Surrogate-model predictions for possibly hypothetical materials (not first-principles results).

Rb$_{2}$Ca$_{4}$BeCd$_{2}$Se$_{8}$ [Cc] / ML-r2SCAN+rVV10 / predicted energy band gap: 2.59 eV
I41/amd TbVO4(100) on P-3m1 Pd3P2S8(0001) / ML-r2SCAN+rVV10 with HSE06 band edges (remark: 4f levels left out) / valence band lineup (TbVO$_{4}$ measured from Pd$_{3}$P$_{2}$S$_{8}$): -1.05 eV
Ru [P63/mmc], dilute Pd solute / ML-r²SCAN / enthalpy of dissolution of the solute from its elemental form: 0.72 eV
lizardite-2H1 (Mg$_{3}$Si$_{2}$O$_{5}$(OH)$_{4}$) / ML-r2SCAN+U (remark: without LO-TO splitting) / ω$_{max}$(Γ): 3775 cm⁻¹
silver indium sulfide AgIn$_{5}$S$_{8}$ [Pmma] / ML-PBE0 / predicted energy band gap: 1.76 eV
cerium cobalt beryllium germanide CeCoBeGe$_{2}$ [I-4m2], (1 0 0) slab / ML-r²SCAN / surface energy γ: 1.32 J m-2
strontium cadmium selenide Sr$_{2}$CdSe$_{3}$ [C2/c] / ML-r²SCAN / ε$_{elec}$ from r2SCAN: 5.74
Al$_{5}$Ga$_{7}$Sb$_{3}$Te$_{10}$Se$_{3}$ [Pmm2] / ML-r²SCAN / ε$_{elec}$ from r2SCAN: 8.5